Surrogate-model predictions

formula, functional, remark, W_sep [J/m²]
P63/mmc Lu(0001) on Fm-3m SnTe(111), ML-predicted r2SCAN+rVV10, this method failed a lab check: work of separation, 2.21
Ta3I7(001) covered by Nb(100), ML-predicted r2SCAN+rVV10, this method failed a lab check: work of separation, 1.01